# Surrogate-model predictions for known or invented materials

ML-r²SCAN run on Mn3TaO5 (P2_1/m) finished: net magnetic moment μ = 0.000 Bohr magnetons per atom
ML-r²SCAN run on Ho2GaGe2 (P4/mbm) (remark: 4f moments left out) finished: net magnetic moment μ = 0.000 Bohr magnetons per atom
ML-r²SCAN run on NaEuAs2O7 (P2_1/c) finished: net magnetic moment μ = 0.556 Bohr magnetons per atom
ML-r²SCAN run on V4N2SbTe (P-6m2) finished: net magnetic moment μ = 0.001 Bohr magnetons per atom
ML-GGA-PBEsol run on Zr15Al6Au2O10 (Pm-3m) finished: net magnetic moment μ = 0.000 Bohr magnetons per atom
ML-r2SCAN+rVV10 run on Ta2MnMoS8 (Pmm2) finished: net magnetic moment μ = 0.001 Bohr magnetons per atom
ML-r²SCAN run on CaScAlIn2Te4Se3 (P-1) finished: net magnetic moment μ = 0.000 Bohr magnetons per atom
ML-r²SCAN run on Ni3CuS4 (C2) finished: net magnetic moment μ = 0.001 Bohr magnetons per atom